Predictions of a model fitted to DFT for real and hypothetical materials:

lithium cadmium bromide (LiCdBr₃) (P2₁/m, monoclinic) by ML-r²SCAN+rVV10 → m_h 2.04 mₑ
Ca₂Zr₆Cu₂NiN₄ (I4/mmm, tetragonal) by ML-r²SCAN+rVV10 → Drude plasma energy ħΩ_p 3.03 eV
MgHgZn2S4 (I-42m), Ce on Zn's site by ML-r²SCAN with HSE06 band edges (remark: further charges may be stable) → trap level E_t − E_v (0/-) 2.81 eV
BL CrPSe₃ by ML-r²SCAN+rVV10 (remark: this method failed a lab check) → reversible work of separation per unit interface area 0.287 J/m^2